Surrogate-model predictions for known or invented materials:

Within ML-r²SCAN, the (120) facet of orthorhombic SrCl$_2$ in Pnma is found to have a valence band maximum below the vacuum level of 7.41 eV.
melt-quenched amorphous Si0.61Al0.3Zr0.09O1.126N0.483 was studied in ML-r2SCAN+rVV10 (remark: a learned potential made the glass), where its formation energy equals -2.45 eV atom⁻¹.
Within ML-r2SCAN+rVV10, orthorhombic Hg$_2$Tc$_2$RbO$_7$ in Immm is found to have an estimated band gap of 0.00 eV.
Within an ML model of the study of a defect (r2SCAN, against HSE06's band edges), Cu substituting for Mg in orthorhombic MgGd$_2$O$_5$ in Pbca (remark: further charges may be stable) is found to have an energy of formation of the defect with the Fermi energy at the gap centre, in the growth limit that favours it of 0.51 eV.
Within ML-r²SCAN, monoclinic Ti$_2$Ba$_5$N$_6$ in C2/m is found to have an estimated band gap of 1.76 eV.
The (101) facet of tetragonal Hg$_4$Na$_7$KO$_8$ in I4/mmm (from the bulk band edges) was studied in ML-r²SCAN, where its valence band maximum below the vacuum level equals 4.05 eV.
cubic TlSbO$_3$ in Pm$\bar{3}$m was studied in ML-r²SCAN, where its r2SCAN electronic dielectric constant equals 6.15.
Within ML-r²SCAN, paired As-on-W and W-on-As antisites in orthorhombic WAs$_2$ in Cmc2$_1$ (charge: 0) is found to have a site-exchange energy for two neighboring atoms of 3.97 eV.
Within ML-HSE, C substituting for N in tetragonal MgGeN$_2$ in I$\bar{4}$2d (remark: further charges may be stable) is found to have a (0/−1) level relative to the valence band maximum of 1.97 eV.
Within ML-r2SCAN+rVV10, the (001) facet of tetragonal BeY$_5$S$_4$ in I4/m is found to have a surface energy of 0.95 J/m².
monoclinic KB$_{15}$N$_{18}$ in Pm was studied in ML-r2SCAN+rVV10 (remark: without LO-TO splitting), where its highest Γ-point phonon frequency equals 1590 1/cm.
Within ML-r2SCAN+rVV10, the (0001) facet of hexagonal La$_3$Ge$_{13}$Te$_2$As$_{10}$ in P6mm is found to have a surface energy of 0.51 J/m².
Within ML-r²SCAN, FrRh(MoO4)2 in P-1 is found to have a hole effective mass m$_h$* of 3.6 m_e.
the HgIn(01$\bar{1}$2) (R$\bar{3}$m)/CuBSe$_2$(110) (I$\bar{4}$2d) contact was studied in ML-r2SCAN+rVV10 with HSE06 band edges (remark: this method failed a lab check), where its barrier height Φ$_{Bn}$ equals 1.43 eV.
a HfTe$_2$ contact to ZrS$_3$ monolayer was studied in ML-r2SCAN+rVV10, where its unrelaxed W$_{sep}$ equals 0.26 J/m².
Within ML-r²SCAN, paired Nd-on-Sr and Sr-on-Nd antisites in triclinic Al$_{15}$Y$_2$Nd$_3$Sr$_{15}$O$_{45}$ in P$\bar{1}$ (charge: 0) is found to have a site-exchange energy for two neighboring atoms of -0.01 eV.
Within ML-r2SCAN+rVV10 with HSE06 band edges, P63mc AlN(10-10) on Pnma YScO3(110) is found to have a VBO (AlN − YScO$_3$) of 0.99 eV.
triclinic Y16MnGa15O48 in No. 1 was studied in ML-r²SCAN, where its shear modulus equals 85 GPa.
Within ML-r2SCAN+rVV10, monolayer SnO on Mo(100) is found to have an unrelaxed W$_{sep}$ of 2.40 J/m².
hexagonal YLaH$_2$Cl$_4$ in P$\bar{6}$m2 was studied in ML-HSE, where its estimated band gap equals 5.35 eV.
Within ML-r²SCAN, the a-ZrO$_2$–crystalline Ni$_3$Mo interface, with 2 O/nm² at the interface (remark: a learned potential made the glass; this method failed a lab check) is found to have an effective work function of 4.41 eV.
monoclinic Al$_4$ZnO$_7$ in C2/c was studied in ML-r²SCAN (remark: without LO-TO splitting), where its highest Γ-point phonon frequency equals 937 1/cm.
Within ML-r2SCAN+rVV10, glassy Ge$_{30.8}$Sr$_{3.8}$O$_{65.4}$ (remark: a learned potential made the glass) is found to have a dens. of 4.03 g/cm3.
The (20-21) surface of As6Sb4Se15 in P-3 was studied in ML-r2SCAN+rVV10, where its surface energy equals 0.30 J/m².